* monoclinic BaVSiO5 (space group P21/c, no. 14), neutral v_O defect: ML-r2SCAN+U vacancy-induced change in total magnetic moment 1.785 μB
* Sr2Cd2In (space group C2/c), neutral Sr vacancy: ML-r2SCAN meta-GGA vacancy-induced change in total magnetic moment 0.003 μB
* Cu3VSe4 (space group P-43m), neutral Se vacancy: ML-r2SCAN meta-GGA vacancy-induced change in total magnetic moment 0.004 μB
* AgAlSnSe4 (space group I-4), neutral Se vacancy: ML-r2SCAN+rVV10 vacancy-induced change in total magnetic moment 0.000 μB
* monoclinic C6H4BrHgNO2 (space group C2/c, no. 15), neutral V_O defect: ML-HSE06 hybrid DFT vacancy-induced change in total magnetic moment -0.001 μB
* cubic ReC (rhenium monocarbide) (space group Pm-3m, no. 221), neutral V_C defect: ML-r2SCAN meta-GGA vacancy-induced change in total magnetic moment 0.002 μB
* MgHg7Zn8S16 (space group P1), neutral S vacancy: ML-r2SCAN meta-GGA vacancy-induced change in total magnetic moment 0.000 μB
* orthorhombic Ag2CdNbN4 (space group Pmn21, no. 31), neutral V_N defect: ML-r2SCAN+rVV10 vacancy-induced change in total magnetic moment -0.003 μB
* orthorhombic Ag2CdTe (space group Cmm2, no. 35), neutral V_Te defect: ML-r2SCAN+rVV10 vacancy-induced change in total magnetic moment 0.001 μB
* orthorhombic Ga2VO4(AsO4) (space group Pmma, no. 51), neutral v_O defect: ML-r2SCAN meta-GGA vacancy-induced change in total magnetic moment 0.000 μB
* BaIr2Mg6 (space group P-31m), neutral Mg vacancy: ML-r2SCAN meta-GGA vacancy-induced change in total magnetic moment 0.003 μB
* K2RuO4 (space group Fd-3m), neutral O vacancy: ML-r2SCAN meta-GGA vacancy-induced change in total magnetic moment 0.002 μB